Values estimated by a neural network.

| Compound | Functional | Remark | Result |
|---|---|---|---|
| glassy Si₀.₃₉Al₀.₃₅La₀.₂₆O₁.₆₉ | ML-r2SCAN meta-GGA | a learned potential made the glass | energy of formation -3.23 eV/atom |
| glassy Ta₀.₉₁Nb₀.₀₅Mg₀.₀₄O₂.₄₄ | ML-r²SCAN+rVV10 | a learned potential made the glass | material density 7.26 g/cc |